melt-quenched amorphous Ge₀.₄₉Te₀.₁₃Se₀.₃₈ by ML-r²SCAN with HSE06's shift (remark: a learned potential made the glass; this method failed a lab check) → predicted optical band gap E_g from the Tauc plot 0.7 eV
melt-quenched amorphous La₀.₂₆Sb₀.₀₈Se₀.₆₆ by ML-r²SCAN with HSE06's shift (remark: a learned potential made the glass; this method failed a lab check) → predicted optical band gap E_g from the Tauc plot 1.9 eV
melt-quenched amorphous Al₀.₆Nb₀.₄O₁.₉ by ML-r²SCAN with HSE06's shift (remark: a learned potential made the glass; this method failed a lab check) → predicted optical band gap E_g from the Tauc plot 4.4 eV
melt-quenched amorphous Sc₀.₉₄Ga₀.₀₆O₁.₅ by ML-r²SCAN with HSE06's shift (remark: a learned potential made the glass; this method failed a lab check) → predicted optical band gap E_g from the Tauc plot 5.4 eV
melt-quenched amorphous In₀.₄₂Se₀.₂₁S₀.₃₇ by ML-r²SCAN with HSE06's shift (remark: a learned potential made the glass; this method failed a lab check) → predicted optical band gap E_g from the Tauc plot 1.4 eV
melt-quenched amorphous B₀.₆Si₀.₁₉Te₀.₁₈Ba₀.₀₃O₁.₆₇ by ML-r²SCAN with HSE06's shift (remark: a learned potential made the glass; this method failed a lab check) → predicted optical band gap E_g from the Tauc plot 4.5 eV
amorphous Si47Y36Mg17 oxynitride with 15% N by ML-r²SCAN with HSE06's shift (remark: a learned potential made the glass; this method failed a lab check) → predicted optical band gap E_g from the Tauc plot 5.1 eV
amorphous In42Sn31Ge27 oxide by ML-r²SCAN with HSE06's shift (remark: a learned potential made the glass; this method failed a lab check) → predicted optical band gap E_g from the Tauc plot 2.5 eV